ML estimates.

1. amorphous Zr45Hf40Al15 oxide: ML-r2SCAN+rVV10 (remark: a learned potential made the glass) density (d) 6.90 g/cm3
2. Te₅₄Si₂₀Ge₁₅Se₁₁ glass: ML-r2SCAN+rVV10 (remark: a learned potential made the glass) density (d) 4.58 g/cm3
3. TeO₂-SiO₂-ZrO₂-ZnO glass (molar ratio 45:33:17:5): ML-r2SCAN+rVV10 (remark: a learned potential made the glass) density (d) 4.44 g/cm3
4. amorphous Sn55S27In18 oxide: ML-r2SCAN+rVV10 (remark: a learned potential made the glass) density (d) 5.44 g/cm3
5. amorphous Co36Fe38B18Ga8: ML-DFT-r2SCAN (remark: a learned potential made the glass) density (d) 7.85 g/cm3
6. SiO₂-PbO-Ta₂O₅ glass (molar ratio 58.2:36:5.8): ML-r2SCAN+rVV10 (remark: a learned potential made the glass) density (d) 5.19 g/cm3
7. Ta₂O₅-SiO₂-HfO₂ glass (molar ratio 29.9:55.8:14.3): ML-r2SCAN+rVV10 (remark: a learned potential made the glass) density (d) 5.38 g/cm3
8. amorphous Lu49Si28Al23 oxide: ML-r2SCAN+rVV10 (remark: a learned potential made the glass) density (d) 6.09 g/cm3
9. amorphous Fe92B6Ca2: ML-DFT-r2SCAN (remark: a learned potential made the glass) density (d) 7.30 g/cm3
10. ZnO/Al₂O₃-doped SnO₂ glass (13.5 mol% ZnO and 4.2 mol% Al₂O₃): ML-r2SCAN+rVV10 (remark: a learned potential made the glass) density (d) 6.31 g/cm3
11. Si₀.₆₇Zr₀.₃₃O₀.₉N₀.₇₃ glass: ML-r2SCAN+rVV10 (remark: a learned potential made the glass) density (d) 3.72 g/cm3
12. SiO₂-P₂O₅-HfO₂ glass (molar ratio 52.7:19.8:27.5): ML-r2SCAN+rVV10 (remark: a learned potential made the glass) density (d) 3.58 g/cm3
13. Hf₀.₉Si₀.₁O₁.₄₁N₀.₄ glass: ML-r2SCAN+rVV10 (remark: a learned potential made the glass) density (d) 9.13 g/cm3
14. Si₀.₆Zr₀.₄O₀.₈₄N₀.₇₇ glass: ML-r2SCAN+rVV10 (remark: a learned potential made the glass) density (d) 3.98 g/cm3
15. Te₄₀Ga₃₃Si₂₀Sb₇ glass: ML-r2SCAN+rVV10 (remark: a learned potential made the glass) density (d) 5.01 g/cm3
16. Al₇₀Co₁₀Li₂₀ glass: ML-DFT-r2SCAN (remark: a learned potential made the glass) density (d) 3.01 g/cm3
17. amorphous Si59B14Te27: ML-r2SCAN+rVV10 (remark: a learned potential made the glass) density (d) 3.90 g/cm3
18. Sb₅₇As₂₃S₂₀ glass: ML-r2SCAN+rVV10 (remark: a learned potential made the glass) density (d) 5.39 g/cm3
19. amorphous Te78In15Sb7 oxide: ML-r2SCAN+rVV10 (remark: a learned potential made the glass) density (d) 5.69 g/cm3
20. amorphous Ag27Ge63S10: ML-r2SCAN+rVV10 (remark: a learned potential made the glass) density (d) 6.25 g/cm3
21. Te₉₀Ge₇Sb₃ glass: ML-r2SCAN+rVV10 (remark: a learned potential made the glass) density (d) 5.68 g/cm3
22. Nb₂O₅-HfO₂-TiO₂ glass (molar ratio 37.9:31.7:30.3): ML-r2SCAN+rVV10 (remark: a learned potential made the glass) density (d) 5.30 g/cm3
23. Al₀.₈₁Si₀.₁₉O₀.₆₄N₀.₆₄ glass: ML-r2SCAN+rVV10 (remark: a learned potential made the glass) density (d) 3.08 g/cm3
24. amorphous Ge17Sb11Si5Te67: ML-r2SCAN+rVV10 (remark: a learned potential made the glass) density (d) 5.40 g/cm3
25. Al₀.₅₁B₀.₂₉Si₀.₂O₁.₄₄N₀.₁₁ glass: ML-r2SCAN+rVV10 (remark: a learned potential made the glass) density (d) 2.60 g/cm3
26. TiO₂-doped ZnO glass (22 mol% TiO₂): ML-r2SCAN+rVV10 (remark: a learned potential made the glass) density (d) 5.18 g/cm3
27. amorphous Hf59Si21Zr14N6 oxynitride with 46% N: ML-r2SCAN+rVV10 (remark: a learned potential made the glass) density (d) 7.75 g/cm3
28. amorphous Y54Zr24Hf22 oxide: ML-r2SCAN+rVV10 (remark: a learned potential made the glass) density (d) 6.22 g/cm3
29. amorphous Zn55Mo45 oxide: ML-r2SCAN+rVV10 (remark: a learned potential made the glass) density (d) 5.40 g/cm3
30. amorphous Zr64Co36 oxide: ML-r2SCAN+rVV10 (remark: a learned potential made the glass) density (d) 5.55 g/cm3
31. amorphous Zr48Te43Pt9 oxide: ML-r2SCAN+rVV10 (remark: a learned potential made the glass) density (d) 5.45 g/cm3
32. Ga₈₁Sb₇Ge₆Se₆ glass: ML-r2SCAN+rVV10 (remark: a learned potential made the glass) density (d) 5.60 g/cm3